bilayer VBr2 / ML-r2SCAN+rVV10 (remark: this method failed a lab check) / work of separation W_sep: 0.205 J/m²
MoC [#216], (110)-oriented surface / ML-r2SCAN meta-GGA / E_vac − EF: 4.41 eV
TlMgF3 [#5] / ML-r2SCAN meta-GGA (remark: without LO-TO splitting) / highest optical phonon frequency at Γ: 498 cm^-1
cubic Li2S(111)/orthorhombic Au2O3(110) / ML-r2SCAN+rVV10 (remark: this method failed a lab check) / W_sep: 2.09 J/m²
Cr(110)–WS2 monolayer interface / ML-r2SCAN+rVV10 with HSE06 band edges (remark: this method failed a lab check) / barrier height ΦBn: 0.83 eV
La3RhPd2 [#65] / ML-r2SCAN meta-GGA / elastic shear modulus: 18.9 GPa
Li3Tl3SrBr8 [#166] / ML-HSE06 hybrid DFT / predicted energy gap: 3.89 eV
trigonal CaMg2As2(0001) grown on CaFe2O4-type SrY2O4(100) / ML-r2SCAN+rVV10 with HSE06 band edges / Ev(CaMg2As2) - Ev(SrY2O4): 2.99 eV
TiP contact on Si(100) / ML-r2SCAN with HSE06 band edges (remark: this method failed a lab check) / barrier height ΦBn: 0.36 eV
Ag(100)–ZrS3 monolayer interface / ML-r2SCAN+rVV10 / ideal work of separation (unrelaxed): 0.77 J/m²
KRb2LiCe2S6 [#14], at 300 K / ML-r2SCAN meta-GGA / lattice thermal conductivity without isotope scattering: 1.25 W m⁻¹ K⁻¹
La4N2Se3 [#15], manganese atom occupying a lanthanum lattice site (MnLa) / ML-r2SCAN+rVV10 with HSE06 band edges (remark: further charges may be stable) / donor level (0/1+) above Ev: 0.81 eV